Machine-learning estimates, not calculations

- cubic diamond (C), substitutional N paired with substitutional Si: ML-HSE06 E_b for (N_C–Si_C)¹⁻ from N_C¹⁻ + Si_C⁰ (positive = bound) 1.3 eV
- β-Si₃N₄, B on the Si site paired with Re on the Si site: ML-predicted HSE06 E_b for (B_Si–Re_Si)¹⁺ from B_Si¹⁻ + Re_Si²⁺ (positive = bound) 1.39 eV
- Ge, substitutional In paired with substitutional Mn: ML-predicted HSE06 (remark: shallow levels aren't counted) ε(1-/0) − E_v 0.51 eV
- monoclinic HfO2 (P21/c), B on Hf's site next to Sn on Hf's site: surrogate HSE06 (remark: shallow levels aren't counted) ε(1+/2+) − E_v 0.36 eV
- AlN (P63mc), S migration by the vacancy mechanism, wurtzite, on N's site, paired with a vacancy of N, charge 0: surrogate HSE06 migration barrier 5.21 eV
- bixbyite In₂O₃, Be on the In site paired with Sn on the In site: ML-predicted HSE06 E_b for (Be_In–Sn_In)¹⁺ from Be_In⁰ + Sn_In¹⁺ (positive = bound) 0.15 eV
- GaN, P on the N site paired with Sn on the Ga site: ML-predicted HSE06 E_b for E_F = E_v + E_g/2 (positive = bound) -0.06 eV
- tungstenite (WS₂) (P6₃/mmc), La on the W site paired with Se on the S site: ML-estimated HSE06 E_b for (La_W–Se_S)²⁻ from La_W²⁻ + Se_S⁰ (positive = bound) -0.04 eV
- 4H-SiC (P6₃mc), Be on the Si site paired with Na on the Si site: ML-HSE06 E_b for (Be_Si–Na_Si)⁴⁻ from Be_Si²⁻ + Na_Si²⁻ (positive = bound) -1.07 eV
- rutile TiO₂ (P4₂/mnm), Br on the O site paired with P on the Ti site: surrogate HSE06 E_b for (Br_O–P_Ti)⁴⁺ from Br_O³⁺ + P_Ti¹⁺ (positive = bound) 0.36 eV
- Si, C in an interstitial position paired with Cr in an interstitial position: estimated HSE06 E_b for p-type limit, E_F = E_v (positive = bound) 0.99 eV
- romarchite (SnO), As on the Sn site paired with Ta on the Sn site: ML-estimated HSE06 (remark: shallow levels aren't counted) ε(0/2+) − E_v 0.19 eV
- GaAs, Mo on the Ga site paired with Y on the Ga site: ML-HSE06 (remark: shallow levels aren't counted) ε(1-/0) − E_v 1.18 eV
- ZnTe, Geᵢ diffusion, singly positive: ML-predicted HSE06 migration barrier 0.62 eV
- 2H-MoS2 (P63/mmc), interstitial Ni next to interstitial S: ML-HSE06 (remark: shallow levels aren't counted) ε(0/1+) − E_v 0.64 eV
- α-Al2O3 (R-3c), Na on Al's site next to a vacancy of O: surrogate HSE06 E_b for (Na_Al–V_O)¹⁻ from Na_Al²⁻ + V_O¹⁺ (positive = bound) 1.97 eV
- zinc-blende ZnS (F4̄3m), P on the Zn site paired with Fe in an interstitial position: surrogate HSE06 E_b for (P_Zn–Feᵢ)¹⁺ from P_Zn¹⁺ + Feᵢ⁰ (positive = bound) 0.81 eV
- ZrSiO4 (I41/amd), La on Zr's site next to a vacancy of O: ML-HSE06 E_b for (La_Zr–V_O)¹⁻ from La_Zr¹⁻ + V_O⁰ (positive = bound) 0.41 eV
- alpha-quartz SiO₂, Sn on the Si site paired with Fe in an interstitial position: surrogate HSE06 (remark: shallow levels aren't counted) ε(1-/0) − E_v 6.52 eV
- ZnO, B on the Zn site paired with C in an interstitial position: ML-predicted HSE06 (remark: shallow levels aren't counted) ε(2+/3+) − E_v 0.73 eV
- CaF₂ (Fm3̄m), Hf on the Ca site paired with Co in an interstitial position: estimated HSE06 (remark: shallow levels aren't counted) E_c − ε(3+/4+) 6.26 eV
- TaN (P-6m2), B migration by the vacancy mechanism, WC-type, on N's site, paired with a vacancy of N: ML-r²SCAN migration barrier 4.52 eV
- tetragonal ZrO₂, Agᵢ diffusion, doubly positive: ML-r²SCAN migration barrier 1.91 eV
- ordered Hf₀.₅Zr₀.₅O₂ (Pc), Mg on the Zr site paired with Mn on the Zr site, alloy in an ordered configuration: ML-HSE06 E_b for (Mg_Zr–Mn_Zr)²⁻ from Mg_Zr²⁻ + Mn_Zr⁰ (positive = bound) 0.17 eV
- zinc-blende BAs, V_B-mediated Cd_B diffusion, net charge -4: ML-r²SCAN migration barrier 3.76 eV
- 2H-WSe₂, Re on the W site paired with Ta on the W site: ML-estimated HSE06 E_b for (Re_W–Ta_W)⁰ from Re_W¹⁺ + Ta_W¹⁻ (positive = bound) 0.37 eV
- zinc-blende GaP (F-43m), Re on Ga's site next to Ti on Ga's site: surrogate HSE06 (remark: shallow levels aren't counted) ε(1-/0) − E_v 1.75 eV
- cubic Sc₂O₃ (Ia3̄), Ga on the Sc site paired with Ni in an interstitial position: ML-estimated HSE06 (remark: shallow levels aren't counted) ε(2+/3+) − E_v 0.83 eV
- sinoite (Si₂N₂O), B on the Si site paired with Y on the Si site: estimated HSE06 E_b for p-type limit, E_F = E_v (positive = bound) 1.13 eV
- A-type La₂O₃, Nb on the La site paired with Sn on the La site: surrogate HSE06 (remark: shallow levels aren't counted) ε(0/1+) − E_v 3.78 eV
- zinc-blende BN, Crᵢ diffusion, net charge 0: ML-estimated r²SCAN migration barrier 2.08 eV
- InGaZnO₄ (P2/m), Mn on the Ga site paired with Si on the Ga site, alloy in an ordered configuration: ML-estimated HSE06 E_b for (Mn_Ga–Si_Ga)¹⁺ from Mn_Ga⁰ + Si_Ga¹⁺ (positive = bound) 0.15 eV